Machine-learning estimates, not calculations

estimated r2SCAN+rVV10 run on cubic GeTe(100)/AlInP₂(112) [zincblende (110)] junction finished: ideal work of separation = 0.81 J/m²
estimated r2SCAN+rVV10 run on Ti₂O₃(0001)/Ni(111) junction finished: ideal work of separation = 2.69 J/m²
estimated r2SCAN+rVV10 run on Pnma BaBr2(100) on Pm-3m Ca3BiN(100) finished: ideal work of separation = 0.87 J/m²
estimated r2SCAN+rVV10 run on YMg(110)/Al(111) junction finished: ideal work of separation = 2.18 J/m²
estimated r2SCAN+rVV10 run on Fm-3m HfO2(110) on Fm-3m Li2Se(110) finished: ideal work of separation = 1.25 J/m²
estimated r2SCAN+rVV10 run on FeNi₃(111)/MoP(101̄1) junction finished: ideal work of separation = 4.23 J/m²
estimated r2SCAN+rVV10 run on HfN(100)/Pd₃B(110) junction finished: ideal work of separation = 2.94 J/m²
estimated r2SCAN+rVV10 run on Fdd2 Y3Ge5(001) on Pca21 CoAsS(010) (remark: this method failed a lab check: work of separation) finished: ideal work of separation = 1.36 J/m²
estimated r2SCAN+rVV10 run on 6H SiC(0001)B/Ba₂BiSbO₆(101̄1) junction finished: ideal work of separation = 2.59 J/m²
estimated r2SCAN+rVV10 run on AuSn₄(010)/SnNb₂O₆(001) junction (remark: this method failed a lab check: work of separation) finished: ideal work of separation = 0.44 J/m²
estimated r2SCAN+rVV10 run on Co₂Si(100)/RbCl(110) junction (remark: this method failed a lab check: work of separation) finished: ideal work of separation = 0.61 J/m²
estimated r2SCAN+rVV10 run on ZrN(100)/Ta₂GaC(0001) junction finished: ideal work of separation = 2.84 J/m²